* B$_{9}$LiO$_{15}$Sr (No. 161), temperature: 300: ML-r²SCAN isotopically pure average lattice thermal conductivity at 300 K (r2SCAN, BTE) 1.72 W m-1 K-1
* At$_{2}$O$_{15}$S$_{4}$ (No. 1), temperature: 300: ML-r²SCAN isotopically pure average lattice thermal conductivity at 300 K (r2SCAN, BTE) 0.82 W m-1 K-1
* CuNd2O7S7Se2Te2 (Pc, monoclinic), 300 K: ML-r²SCAN lattice thermal conductivity κ$_{pure}$ of isotopically pure material 0.78 W m-1 K-1
* LiPoO2Br (P21/m), at 300 K: ML-r²SCAN lattice thermal conductivity κ$_{pure}$ of isotopically pure material 2.28 W m-1 K-1
* MnO$_{3}$Pb (No. 186), T = 300 K: ML-r2SCAN+U lattice thermal conductivity κ$_{pure}$ of isotopically pure material 4.3 W m-1 K-1
* C$_{2}$Fe$_{2}$O$_{7}$ (No. 227), T = 300 K: ML-r2SCAN+U lattice thermal conductivity κ$_{pure}$ of isotopically pure material 2.64 W m-1 K-1
* CoO$_{2}$Sb$_{4}$Se$_{7}$V (No. 1): ML-r2SCAN+rVV10 isotopically pure average lattice thermal conductivity at 300 K (r2SCAN, BTE) 1.06 W m-1 K-1
* Ag$_{6}$Gd$_{4}$Hg$_{3}$Mo$_{2}$O$_{18}$ (No. 11): ML-r²SCAN isotopically pure average lattice thermal conductivity at 300 K (r2SCAN, BTE) 1.28 W m-1 K-1
* CuTe$_{5}$Th$_{2}$ (No. 35), T = 300 K: ML-r²SCAN lattice thermal conductivity κ$_{pure}$ of isotopically pure material 1.17 W m-1 K-1
* Mg$_{3}$Na$_{5}$P$_{3}$Pr$_{2}$S$_{9}$Sn$_{5}$ (No. 186), temperature: 300: ML-r2SCAN+rVV10 isotopically pure average lattice thermal conductivity at 300 K (r2SCAN, BTE) 1.25 W m-1 K-1
* Be$_{4}$HgS$_{2}$Te$_{2}$ (No. 156), temperature: 300: ML-r²SCAN isotopically pure average lattice thermal conductivity at 300 K (r2SCAN, BTE) 12.7 W m-1 K-1
* HfO$_{8}$Pt$_{3}$ (No. 166), T = 300 K: ML-r2SCAN+rVV10 lattice thermal conductivity κ$_{pure}$ of isotopically pure material 45 W m-1 K-1
* azurite (Cu$_{3}$(CO$_{3}$)$_{2}$(OH)$_{2}$), T = 300 K: ML-r²SCAN lattice thermal conductivity κ$_{pure}$ of isotopically pure material 2.93 W m-1 K-1
* Mg5Pb3Zr8O24 (Pmc21): ML-r²SCAN isotopically pure average lattice thermal conductivity at 300 K (r2SCAN, BTE) 1.50 W m-1 K-1
* Cd2MnS3 (Cc), at 300 K: ML-r²SCAN lattice thermal conductivity κ$_{pure}$ of isotopically pure material 8.1 W m-1 K-1
* CeO2 (P42/mnm), at 300 K: ML-r2SCAN+U lattice thermal conductivity κ$_{pure}$ of isotopically pure material 12.5 W m-1 K-1
* Ge$_{4}$P$_{12}$Rb$_{6}$SeSi$_{6}$ (No. 217), temperature: 300: ML-r²SCAN isotopically pure average lattice thermal conductivity at 300 K (r2SCAN, BTE) 1.60 W m-1 K-1
* K3LaSc2Te6 (C2/m): ML-r2SCAN+rVV10 isotopically pure average lattice thermal conductivity at 300 K (r2SCAN, BTE) 1.90 W m-1 K-1
* CaB2O4 (P-1), at 300 K: ML-r²SCAN lattice thermal conductivity κ$_{pure}$ of isotopically pure material 7.8 W m-1 K-1
* Cu$_{2}$MgMoS$_{3}$Te (No. 8), T = 300 K: ML-r²SCAN lattice thermal conductivity κ$_{pure}$ of isotopically pure material 3.7 W m-1 K-1
* Al$_{4}$BaTe$_{7}$ (No. 31), temperature: 300: ML-r²SCAN isotopically pure average lattice thermal conductivity at 300 K (r2SCAN, BTE) 0.48 W m-1 K-1
* O$_{6}$Pt$_{2}$Si (No. 12), T = 300 K: ML-r2SCAN+rVV10 lattice thermal conductivity κ$_{pure}$ of isotopically pure material 79 W m-1 K-1
* CN$_{2}$Sr (No. 62), T = 300 K: ML-r²SCAN lattice thermal conductivity κ$_{pure}$ of isotopically pure material 4.9 W m-1 K-1
* Be$_{20}$Mg$_{3}$O$_{25}$Zn$_{2}$ (No. 36), T = 300 K: ML-r²SCAN lattice thermal conductivity κ$_{pure}$ of isotopically pure material 31.4 W m-1 K-1
* CoO$_{6}$SbSr$_{2}$ (No. 63), T = 300 K: ML-r2SCAN+U lattice thermal conductivity κ$_{pure}$ of isotopically pure material 3.4 W m-1 K-1
* ZnWO4 (C2/m), at 300 K: ML-r²SCAN lattice thermal conductivity κ$_{pure}$ of isotopically pure material 2.21 W m-1 K-1
* ordered MgTe$_{0.75}$Se$_{0.25}$ (No. 115): ML-r2SCAN+rVV10 isotopically pure average lattice thermal conductivity at 300 K (r2SCAN, BTE) 11.0 W m-1 K-1
* In$_{2}$S$_{3}$SeZn (No. 1), T = 300 K: ML-r2SCAN+rVV10 lattice thermal conductivity κ$_{pure}$ of isotopically pure material 6.9 W m-1 K-1
* Al$_{12}$As$_{12}$Sc$_{4}$Te$_{9}$Zn$_{3}$ (No. 2), T = 300 K: ML-r²SCAN lattice thermal conductivity κ$_{pure}$ of isotopically pure material 4.7 W m-1 K-1
* Bi$_{2}$K$_{4}$Pu$_{2}$S$_{14}$Sn$_{3}$ (No. 31): ML-r2SCAN+rVV10 isotopically pure average lattice thermal conductivity at 300 K (r2SCAN, BTE) 0.80 W m-1 K-1
* LiZn2AlS4 (C2), at 300 K: ML-r2SCAN+rVV10 lattice thermal conductivity κ$_{pure}$ of isotopically pure material 13.4 W m-1 K-1
* CaN$_{8}$Na$_{4}$U$_{3}$ (No. 166), T = 300 K: ML-r²SCAN lattice thermal conductivity κ$_{pure}$ of isotopically pure material 6.7 W m-1 K-1